# A fitted model's guesses for possibly hypothetical materials

Compound  Functional  Rigid work of separation [J/m²]
1L InSe contacted by W(100)  ML-r2SCAN+rVV10  5.0
1L MoSSe (S side down) contacted by Cd(10$\bar{1}$0)  ML-r2SCAN+rVV10  0.5
1L MoTe$_{2}$ contacted by Al(100)  ML-r2SCAN+rVV10  0.4
monolayer WSi2N4 on Nb(110)  ML-r2SCAN+rVV10  0.5
1L WSi$_{2}$N$_{4}$ contacted by Pt(111)  ML-r2SCAN+rVV10  0.6
1L GaTe contacted by Cd(0001)  ML-r2SCAN+rVV10  0.3
1L HfS$_{2}$ contacted by Sb(0001)  ML-r2SCAN+rVV10  0.3
monolayer ZrS3 on Y(10-10)  ML-r2SCAN+rVV10  6.2